{"formula": "Ni27AlSi26", "sg": "Pm-3m", "xc": "ML-DFT (r2SCAN)", "net spin moment [μ_B/atom]": 0.001}
{"formula": "Mn-Ga-In-Cd compound MnGa2In4Cd2", "sg": "#12", "xc": "ML-DFT (r2SCAN)", "net spin moment [μ_B/atom]": 0.000}